Output of a DFT surrogate:

With ML-r2SCAN, we obtain for a Sc3RuC4/N-terminated diamond(110) stack a specific interface energy γ_i of 4.41 J m-2.
Calculations on a NbN/Ge(111) stack with ML-r2SCAN yield a specific interface energy γ_i of 0.72 J m-2.